# Learned estimates of DFT results

formula	method	remark	work of separation W_sep without relaxation [J m⁻²]
Tl on top of HfSiO4	ML-DFT-r2SCAN	a learned potential made the glass	0.23
Fe3Ni on top of SiO2	ML-DFT-r2SCAN	a learned potential made the glass	1.25
crystalline AuCo on top of ZrO2, interfacial oxygen 4.5 nm⁻²	ML-DFT-r2SCAN	a learned potential made the glass	2.22
Sr3Pt on top of SiO2	ML-DFT-r2SCAN	a learned potential made the glass	2.36
crystalline Ti3NbN4 on top of SiO2	ML-DFT-r2SCAN	a learned potential made the glass	0.77
W3Sn on amorphous ZrO2	ML-DFT-r2SCAN	a learned potential made the glass	0.77
Hf3Sn on top of Al2O3	ML-DFT-r2SCAN	a learned potential made the glass	1.91
crystalline MoAlC2 on amorphous ZrO2	ML-DFT-r2SCAN	a learned potential made the glass	2.75
crystalline Nb3Si on top of Al2O3	ML-DFT-r2SCAN	a learned potential made the glass	2.55
crystalline AuNb on top of Al2O3	ML-DFT-r2SCAN	a learned potential made the glass	2.23
Ru3Ta on top of HfO2	ML-DFT-r2SCAN	a learned potential made the glass	2.42
BeTa on top of ZrO2	ML-DFT-r2SCAN	a learned potential made the glass	3.55
crystalline HfMoN2 on top of Al2O3, interfacial oxygen 4.5 nm⁻²	ML-DFT-r2SCAN	a learned potential made the glass	4.24
Re on amorphous HfSiO4 with 2 O/nm² between them	ML-DFT-r2SCAN	a learned potential made the glass	1.31
largely disordered W3La on top of ZrO2	ML-DFT-r2SCAN	a learned potential made the glass	3.90
Sn3Sc on top of Al2O3, interfacial oxygen 7 nm⁻²	ML-DFT-r2SCAN	a learned potential made the glass	2.96